ML estimates (not calculations):

ML-r2SCAN run on MoCdK4SeO8 (space group P21/m, #11) finished: formation energy = -1.80 eV per atom
ML-r2SCAN run on Ce2Mg6Zn17Ge2Rh8 (space group Cmcm) finished: bulk modulus = 110 GPa